# Output of a DFT surrogate for real and hypothetical materials (not calculations)

Crystal & Method & Remark & Reversible work per unit area to separate the interface into two free surfaces [J m⁻²] \\
\hline
Ag(111) on Ta2C(0001) (anti-CdI2 structure) & ML-r2SCAN+rVV10 & this method failed a lab check & 3.3 \\